- Au₈IrNi₆Ga₂N (C2/m): ML-r2SCAN estimated bandgap energy 0.00 eV
- AlCu₆Ge₁₃Pt₃ (Pmc2₁): ML-r2SCAN estimated bandgap energy 0.00 eV
- Al7Ga28Co16AgB4 (I-4m2): ML-r2SCAN estimated bandgap energy 0.00 eV
- Ni₄Li₅F (Im3̄): ML-r2SCAN estimated bandgap energy 0.00 eV